Formula  Symmetry  System  Theory  Remark  Result
intermetallic La4Ga8Pd7Au  P4/nmm, tetragonal  -  ML-r²SCAN  -  ε2^inter(1 eV) 33.8
Mg2N3P  Cmc21, orthorhombic  substitutional scandium on the magnesium site (ScMg), at the chemical potential limit most favorable to the defect  ML-r2SCAN with HSE06 band edges  further charges may be stable  defect formation energy of the 0 charge state for EF at the valence band edge 2.54 eV
non-crystalline Te60Se28Y12  -  -  ML-r2SCAN+rVV10  a learned potential made the glass  mean bond length 2.721 angstrom
AgGeRhSe4  Imma, orthorhombic  -  ML-r2SCAN + SOC  -  CB spin splitting 0.0 meV